{"compound": "film of NiB on AlAs(110)", "method": "ML-r2SCAN with HSE06 band edges", "remark": "this method failed a lab check", "electron Schottky barrier [eV]": 0.8}
{"compound": "film of RhSb on Si(111)", "method": "ML-r2SCAN with HSE06 band edges", "remark": "this method failed a lab check", "electron Schottky barrier [eV]": 0.6}